Machine-learning estimates, not calculations

| compound | functional | remark | interfacial work of separation [J/m^2] |
|---|---|---|---|
| Fm-3m HfC(100) on I4/mmm CaO2(001) | ML-predicted r2SCAN+rVV10 | this method failed a lab check: work of separation | 1.65 |
| cubic TbAs (100)/hexagonal Co (0001) | ML-predicted r2SCAN+rVV10 | - | 2.43 |
| cubic Cu (110)/hexagonal AlTi4N3 (0001) | ML-predicted r2SCAN+rVV10 | - | 4.25 |
| rhombohedral Ti2O3 (0001)/tetragonal TaRu (111) | ML-predicted r2SCAN+rVV10 | - | 2.93 |
| monoclinic LaTaO4 (100)/cubic Cu3TaS4 (110) | ML-predicted r2SCAN+rVV10 | - | 0.91 |
| cubic CoAl (110)/cubic YPt2 (111) | ML-predicted r2SCAN+rVV10 | - | 3.42 |
| hexagonal Li3P (10-10)/tetragonal Cu2CdSnTe4 (101) | ML-predicted r2SCAN+rVV10 | - | 0.81 |
| W (110)/OsB2 (110) | ML-predicted r2SCAN+rVV10 | this method has passed no lab check, and failed one on pairs that react | 5.23 |
| hexagonal ScTe (10-10)/tetragonal YB4 (100) | ML-predicted r2SCAN+rVV10 | - | 1.06 |
| hexagonal MoC (10-10)/cubic In2O3 (110) | ML-predicted r2SCAN+rVV10 | this method failed a lab check: work of separation | 1.96 |
| Ti (0001)/Sn-terminated SrSnO3 (010) | ML-predicted r2SCAN+rVV10 | this method failed a lab check: a work of adhesion's change between two substrates | 5.43 |
| hexagonal Co (10-10)/trigonal SiO2 (10-11) | ML-predicted r2SCAN+rVV10 | this method failed a lab check: work of separation | 2.15 |
| CuZn (110)/B-terminated AlB2 (0001) | ML-predicted r2SCAN+rVV10 | this method has passed no lab check, and failed one on pairs that react | 2.82 |
| TiSi2 (001) (Fddd)/cubic TaN (100) | ML-predicted r2SCAN+rVV10 | - | 2.66 |
| Imma Zn2SnO4(001) [spinel (100)] on Fm-3m SrSe(100) | ML-predicted r2SCAN+rVV10 | - | 1.13 |
| Fm-3m Ca(100) on Pbam PbZrO3(001) | ML-predicted r2SCAN+rVV10 | this method failed a lab check: work of separation | 1.5 |